Estimated by a model fitted to DFT

With estimated r2SCAN+rVV10, we obtain for the CaO (100)/SrTe (100) interface an ideal work of separation (W_sep) of 0.57 J m⁻². Calculations on the ZrGe (001)/MgTe2O5 (010) interface with estimated r2SCAN+rVV10 (remark: this method failed a lab check: work of separation) yield an ideal work of separation (W_sep) of 1.08 J m⁻². With estimated r2SCAN+rVV10, we obtain for the HfSi2 (001)/ZrTe (10-11) interface an ideal work of separation (W_sep) of 2.37 J m⁻². With estimated r2SCAN+rVV10, we obtain for the TiAl (001)/CrB (111) interface an ideal work of separation (W_sep) of 4.92 J m⁻². With estimated r2SCAN+rVV10, we obtain for the In (101)/MgMoN2 (10-12) interface (remark: this method failed a lab check: work of separation) an ideal work of separation (W_sep) of 1.28 J m⁻². With estimated r2SCAN+rVV10, we obtain for Pm-3m AuZn(100) on Cmcm VB(010) an ideal work of separation (W_sep) of 3.46 J m⁻². With estimated r2SCAN+rVV10, we obtain for the YGe (111)/Na (110) interface an ideal work of separation (W_sep) of 0.84 J m⁻². Calculations on the Ba3GeO (010)/MgTe (11-20) interface with estimated r2SCAN+rVV10 yield an ideal work of separation (W_sep) of 0.87 J m⁻². Calculations on the Hf5Al3N (0001)/MoSi2 (110) interface with estimated r2SCAN+rVV10 yield an ideal work of separation (W_sep) of 3.59 J m⁻². Calculations on the Ni2In3 (0001)/Ba3MgNb2O9 (0001) interface with estimated r2SCAN+rVV10 (remark: this method failed a lab check: work of separation) yield an ideal work of separation (W_sep) of 1.08 J m⁻². Calculations on I4mm BaSrTi2O6(100) [perovskite (110)] on R3m MoS2(0001) with estimated r2SCAN+rVV10 yield an ideal work of separation (W_sep) of 0.39 J m⁻². Calculations on Fm-3m KI(100) on P2/c InNbO4(010) with estimated r2SCAN+rVV10 yield an ideal work of separation (W_sep) of 0.71 J m⁻². Calculations on Pm-3m SmRh(110) on P4132 Mo3Al2C(110) with estimated r2SCAN+rVV10 yield an ideal work of separation (W_sep) of 3.34 J m⁻². Calculations on the SrTl (110)/TaO2 (110) interface with estimated r2SCAN+rVV10 yield an ideal work of separation (W_sep) of 1.53 J m⁻². With estimated r2SCAN+rVV10, we obtain for Fd-3m YNi2(100) on Pnnm NiSb2(010) an ideal work of separation (W_sep) of 2.81 J m⁻². With estimated r2SCAN+rVV10, we obtain for the CuSe2 (010)/NaInSe2 (10-11) interface (remark: this method failed a lab check: work of separation) an ideal work of separation (W_sep) of 0.28 J m⁻².